Within ML-r²SCAN and r²SCAN+rVV10, ordered In<sub>0.75</sub>Al<sub>0.25</sub>Se in I-42m is found to have an ε<sub>∞</sub> of 10.6.
Ra<sub>2</sub>NdMgBC<sub>3</sub>O<sub>12</sub> in P2<sub>1</sub>/c was studied in ML-r²SCAN, where its optical dielectric constant calculated with r2SCAN equals 3.02.
Within ML-HSE, Sr<sub>2</sub>SiS<sub>4</sub> in P2<sub>1</sub>/m is found to have an ε<sub>∞</sub> of 4.32.
Within ML-r²SCAN, Ca10Nb3Sb3O24 in P21/c is found to have an ε<sub>∞</sub> of 4.47.
Within ML-r²SCAN, C<sub>3</sub>H<sub>4</sub>O<sub>2</sub>N<sub>2</sub> in C2/c is found to have an optical dielectric constant calculated with r2SCAN of 2.70.
Within ML-HSE06, on the structure from r²SCAN, BaSrBiTaO<sub>6</sub> in Pc is found to have an ε<sub>∞</sub> (HSE06) of 4.64.
aluminium trichloride (AlCl₃) in #167 was studied in ML-r²SCAN, where its ε<sub>∞</sub> equals 3.34.
Within ML-r²SCAN, RaBeTe2 in I4/mcm is found to have an optical dielectric constant calculated with r2SCAN of 6.39.
Within ML-r²SCAN, ordered Mg<sub>0.2</sub>Zn<sub>0.8</sub>Se in I-4 is found to have an optical dielectric constant calculated with r2SCAN of 5.88.
Within ML-r²SCAN, SnHS3ClO2 in Immm is found to have an optical dielectric constant calculated with r2SCAN of 3.92.
Within ML-HSEsol, AgBrIFe in Cc is found to have an ε<sub>∞</sub> of 4.46.
Ca<sub>3</sub>Pb<sub>6</sub>Te<sub>2</sub>Se<sub>7</sub> in P-31m was studied in ML-r²SCAN, where its optical dielectric constant calculated with r2SCAN equals 10.9.
Within ML-r²SCAN, MnCuWO<sub>4</sub> in C2 is found to have an optical dielectric constant calculated with r2SCAN of 6.42.
CsLuP2O7 in I-43m was studied in ML-r²SCAN, where its ε<sub>∞</sub> equals 2.57.
LaGaV2O8 in I-4 was studied in ML-r²SCAN, where its ε<sub>∞</sub> equals 4.58.
Li<sub>4</sub>CdGe<sub>2</sub>As<sub>2</sub>S<sub>10</sub> in Pm was studied in ML-r²SCAN, where its ε<sub>∞</sub> equals 5.43.